# Output of a DFT surrogate for real and hypothetical materials (not calculations)

[ML-HSE06 hybrid DFT] GeO2 (C2/c), interstitial O (remark: further charges may be stable): transition level above valence band (0/-1) = 3.5 eV
[ML-r2SCAN with HSE06 band edges] Ag4BeGe2S7 (Cmmm), Ag on Be's site (remark: further charges may be stable): transition level above valence band (0/-1) = 0.4 eV
[ML-r2SCAN with HSE06 band edges] LiTaF6 (#148), iron replacing tantalum (remark: further charges may be stable): transition level above valence band (0/-1) = 4.3 eV
[ML-DD-RSH-CAM] Th2N3H (#156), aluminum replacing thorium (remark: further charges may be stable): transition level above valence band (0/-1) = 0.6 eV
[ML-DD-RSH-CAM] Sr2YSbO6 (P21/c), C on O's site (remark: further charges may be stable): transition level above valence band (0/-1) = 4.8 eV
[ML-r2SCAN with HSE06 band edges] BaY2ZrTe6 (#162), zirconium vacancy defect (remark: further charges may be stable): transition level above valence band (0/-1) = 0.4 eV
[ML-HSE06 hybrid DFT] Ca2Ti3O8 (P63mc), Ca on Ti's site (remark: further charges may be stable): transition level above valence band (0/-1) = 1.0 eV
[ML-r2SCAN+rVV10 with HSE06 band edges] KTlYInSe4 (#10), antisite yttrium on the thallium sublattice (remark: further charges may be stable): transition level above valence band (0/-1) = 1.1 eV